Surrogate-model predictions

* SrSn2As2 (0001)/HgIn (01-12) junction: ML-predicted r2SCAN+rVV10 work of separation (WoS) 0.58 J m-2